## Sm4TiV3Co18Ni6 (Cc), (221) slab
ML-r2SCAN results
γ_surf: 2.12 J m⁻²

## V2Te2O9 (P2_1/c), selenium dopant on an oxygen site
ML-HSE06 results
remark: further charges may be stable
(0/+) donor level above the valence band: 1.97 eV

## amorphous Ge28Si20Te38Se14 (at.%)
an ML model of a learned potential results
mass density (ρ): 4.50 g/cm³

## Nb2O5 (C2/m)
ML-r2SCAN results
formation energy per atom: -2.88 eV per atom

## Cs2SrGeO4 (P2_1/m)
ML-r2SCAN results
static dielectric constant ε0: 10.6

## AgMg(110) on a monazite-structured LaPO4(010) substrate
ML-r²SCAN+rVV10 with HSE06 band edges results
electron barrier height: 2.56 eV

## Pn-3m Cu2O(110) on C2/m GaTe(20-1)
ML-r²SCAN+rVV10 with HSE06 band edges results
Ev(Cu2O) - Ev(GaTe): 0.36 eV

## Sr6Sn5P (Immm)
ML-r2SCAN results
ħω_p: 3.66 eV